crystal, space group, theory, Re(ε) at 633 nm
Ca6Zr3Cu6Si11, No. 164, ML-r2SCAN meta-GGA, 3.9
TiRh5Zn2, No. 139, ML-r2SCAN meta-GGA, -5.5
YScGa, No. 62, ML-r2SCAN meta-GGA, -0.5
Ni3Pd5, P4/mmm, ML-r2SCAN meta-GGA, -15.9
HoMg2Pd9, No. 194, ML-r2SCAN meta-GGA, -2.4
Ba7TaCuSn2Ge4, No. 166, ML-r2SCAN meta-GGA, 7.6
YCuNiS4, No. 11, ML-r2SCAN+rVV10, 4.0
Sc3URu4, R-3m, ML-r2SCAN meta-GGA, 5.3